1. InRhO2(OH)2 in No. 6: ML-r²SCAN+rVV10 E_f -1.3 eV per atom
2. amorphous As2Ca58Se40: ML-r²SCAN+rVV10 (remark: a learned potential made the glass) E-modulus 36 GPa